ML-r²SCAN+rVV10 with HSE06 band edges gives the tetragonal ZrO2(100)/orthorhombic CaSO4(100) heterointerface a valence band offset of ZrO2 with respect to CaSO4 of 0.90 eV. ML-r²SCAN+rVV10 gives Hg4CdTeS4 [I-4m2] a shear modulus G of 13.2 GPa. an ML model of the study of adsorption in HSE06 (starting from r²SCAN's structures) gives the (001) surface plane of Pt2Tc6B8Br3 [#115] a hybrid-DFT (HSE06) adsorption energy for *S of 0.64 eV. ML-HSE06 predicts that Ba4ZnSi2N6 [P1] has an estimated energy band gap of 2.55 eV. ML-r2SCAN gives W3Tc on amorphous HfSiO4 (remark: a learned potential made the glass; this method failed a lab check) an effective metal work function of 4.25 eV. ML-r²SCAN+rVV10 with HSE06 band edges predicts that Im-3m Nb(110) on R-3m B6As(01-12) (remark: this method failed a lab check) has an electron Schottky barrier of 1.12 eV. ML-r²SCAN with HSE06 band edges gives N on O's site in ZnSO3 [Pnma] (remark: further charges may be stable) a (0/-) charge transition level above the VBM of 1.75 eV. ML-PBEsol predicts that Bi3ZnZrAs3 [#140] has a bulk resistivity at room temperature of 49 μΩ cm. ML-r²SCAN with HSE06 band edges predicts that YPd3 on AlN(0001) (remark: this method failed a lab check) has an electron Schottky barrier of 2.81 eV. an ML model of the study of adsorption in HSE06+D4 (starting from r²SCAN's structures) predicts that the (001) surface plane of PdCa2SrBa [#123] has an energy change on hydrogen adsorption using the HSE06 hybrid functional with Grimme's D4 dispersion of -0.70 eV. ML-HSE06 gives CuLa2FrS4 [#63] an electronic part of the relative permittivity (ε_el) of 5.33. ML-r²SCAN+U+rVV10 predicts that CdGe2VCl8 [#2] has an average electron effective mass of 0.92 m0. ML-r2SCAN gives ZnMg2S3 [#36] a shear modulus G of 24.2 GPa. ML-r2SCAN predicts that the (012) surface of Hf8Al10In3 [Ama2] has a work function of 4.14 eV. ML-r2SCAN predicts that CrMnGe [#82] has a bulk resistivity at room temperature of 134 μΩ cm. ML-r²SCAN with HSE06 band edges predicts that a LaGa2/InAlAs2(110) stack (remark: this method failed a lab check) has an electron Schottky barrier of 0.37 eV.